Estimates for ideal, clean interfaces

With surrogate r2SCAN+rVV10, we obtain for a WN(10-10)/TiNiSn(110) junction (remark: this method failed a lab check: work of separation) a separation work of 2.31 J m⁻². Calculations on Fm-3m YH2(111) on Fm-3m Ar(111) with surrogate r2SCAN+rVV10 (remark: this method failed a lab check: work of separation) yield a separation work of 0.21 J m⁻². With surrogate r2SCAN+rVV10, we obtain for Fm-3m HfN(100) on I4/mmm OsAl2(110) (remark: this method failed a lab check: work of separation) a separation work of 2.83 J m⁻². With surrogate r2SCAN+rVV10, we obtain for an Ir2Si(010)/polar orthorhombic ZrO2(110) junction (remark: this method failed a lab check: work of separation) a separation work of 2.13 J m⁻².